Estimated by a model fitted to DFT

formula & symmetry & case & functional & remark & result \\
\hline
3C-SiC & - & manganese interstitial defect paired with substitutional bismuth on the carbon site & estimated HSE06 & shallow levels aren't counted & (+/0) CTL above the VBM 1.86 eV \\
o-HfO$_{2}$ & Pca2$_{1}$, No. 29 & lithium interstitial defect paired with substitutional iodine on the oxygen site & surrogate HSE06 & shallow levels aren't counted & (6+/4+) CTL above the VBM 0.3 eV \\
wurtzite GaN & P6$_{3}$mc, No. 186 & substitutional germanium on the gallium site paired with substitutional calcium on the gallium site & ML-estimated HSE06 & shallow levels aren't counted & (+/0) CTL above the VBM 0.18 eV \\